| Formula | Symmetry | System | Theory | Result |
|---|---|---|---|---|
| orthorhombic GaIr₄Au₇ | Pbca, orthorhombic | Au–Ir antisite pair, charge: 0 | ML-r2SCAN | energy to exchange two nearby atoms -0.1 eV |
| tetragonal YScMg₆ | P4/mmm, tetragonal | - | ML-r2SCAN | formation energy -0.1 eV/atom |
| orthorhombic AgSeH | Ama2, orthorhombic | - | ML-r2SCAN+rVV10 | static dielectric constant 9 |
| β-NiNb₂O₆ | - | - | ML-r2SCAN+U | shear modulus 63 GPa |